Estimates, from a fitted model

compound | ML-estimated E_g [eV]
Ba2YInS5 = 2.98
K$_{0.9}$Li$_{0.1}$GaGeTe$_{4}$ = 1.10
CuNb$_{0.61}$Al$_{0.39}$S$_{2}$ = 1.54
Sr$_{4}$Ca$_{2}$Sc$_{2}$Ta$_{4}$O$_{19}$ = 4.64
Ga5As3Se3 = 1.60
Yb$_{2}$ZnS$_{4}$ = 2.57
Ti$_{0.39}$Hf$_{0.61}$Se$_{2}$ = 0.40
MgSnAs$_{2}$ = 1.11